Machine-learning estimates, not calculations

formula & method & remark & work of separation [J m⁻²] \\
\hline
film of cubic AgBr(100) on cubic ZnSe(110) & ML-r²SCAN+rVV10 & - & 0.38 \\
Fm-3m Co(110) on F-43m BN(100) & ML-r²SCAN+rVV10 & this method failed a lab check: work of separation & 4.41 \\
film of α-Th(100) on cubic NaCl(100) & ML-r²SCAN+rVV10 & this method failed a lab check: work of separation & 0.31 \\
film of D03 Fe3Al(110) on orthorhombic Cr3C2(001) & ML-r²SCAN+rVV10 & - & 4.89 \\
film of tetragonal GeO2(100) on δ-ZnCl2(010) & ML-r²SCAN+rVV10 & - & 0.5 \\
film of cubic CoAl(110) on rhombohedral Ga3PO7(11-20) & ML-r²SCAN+rVV10 & this method failed a lab check: work of separation & 2.47 \\
film of tetragonal MnPd(001) on cubic MgPd(100) & ML-r²SCAN+rVV10 & - & 3.21 \\
film of hexagonal NbB2(10-11) on tetragonal Bi2O2Te(112) & ML-r²SCAN+rVV10 & this method failed a lab check: work of separation & 0.98 \\
R-3m PtCoO2(0001) on P63mc Ru7B3(0001) & ML-r²SCAN+rVV10 & - & 5.62 \\
Fm-3m Pt(111) on R-3m CuAlO2(01-12) & ML-r²SCAN+rVV10 & this method failed a lab check: work of separation & 1.43 \\
film of cubic BaF2(110) on orthorhombic KAs(001) & ML-r²SCAN+rVV10 & - & 0.58 \\
P63/mmc Ru(0001) on Fd-3m SrPd2(111) & ML-r²SCAN+rVV10 & - & 2.74 \\
film of monoclinic NbTe2(20-1) on α-MoB(001) & ML-r²SCAN+rVV10 & - & 1.48 \\
Y(0001)–NaF(110) interface & ML-r²SCAN+rVV10 & this method failed a lab check: a work of adhesion's change between two substrates & 0.87 \\
film of half-Heusler ThNiSn(110) on monoclinic MgWO4(010) & ML-r²SCAN+rVV10 & - & 0.85 \\
film of orthorhombic Ir2Si(001) on trigonal Co2AlSi2(0001) & ML-r²SCAN+rVV10 & - & 3.58 \\